Machine-learning estimates, not calculations

{"compound": "Cmcm YGe3(010)/P-3m1 Co2AlSi2(0001)", "method": "ML-estimated r²SCAN+rVV10", "work of separation [J/m²]": 2.5}
{"compound": "R-3m Ti8C5(0001) on Fd-3m LaMg2(111)", "method": "ML-estimated r²SCAN+rVV10", "work of separation [J/m²]": 3.3}
{"compound": "P6_3/mmc Ti3Al(0001)/Pm-3m NbRh3(111)", "method": "ML-estimated r²SCAN+rVV10", "work of separation [J/m²]": 5.6}
{"compound": "Fm-3m VN(100)/R-3 Mo3Te4(01-12)", "method": "ML-estimated r²SCAN+rVV10", "work of separation [J/m²]": 0.6}
{"compound": "P6_3/mmc Ti2AlN(0001)/Cmcm InI(111)", "method": "ML-estimated r²SCAN+rVV10", "remark": "this method failed a lab check: work of separation", "work of separation [J/m²]": 1.8}
{"compound": "P6_3/mmc Nb2GaC(0001)/Fm-3m LaN(100)", "method": "ML-estimated r²SCAN+rVV10", "remark": "this method failed a lab check: work of separation", "work of separation [J/m²]": 2.4}
{"compound": "Cmc2_1 HfGeTe4(010)/Cmce BaB2Se6(001)", "method": "ML-estimated r²SCAN+rVV10", "work of separation [J/m²]": 0.2}
{"compound": "R-3m UO2F2(0001)/P4/mbm RbAlF4(001)", "method": "ML-estimated r²SCAN+rVV10", "work of separation [J/m²]": 0.2}
{"compound": "CuZn(110) deposited on SrO(110)", "method": "ML-estimated r²SCAN+rVV10", "remark": "this method failed a lab check: a work of adhesion's change between two substrates", "work of separation [J/m²]": 1.3}
{"compound": "Pm-3m ErMg(100) on R-3c Ni3C(11-23)", "method": "ML-estimated r²SCAN+rVV10", "work of separation [J/m²]": 4}
{"compound": "Im-3m W(100)/P6_3/mmc Be(10-11)", "method": "ML-estimated r²SCAN+rVV10", "work of separation [J/m²]": 4.5}
{"compound": "I-42d MgGeAs2(110)/Pnma AlO2H(100)", "method": "ML-estimated r²SCAN+rVV10", "work of separation [J/m²]": 0.5}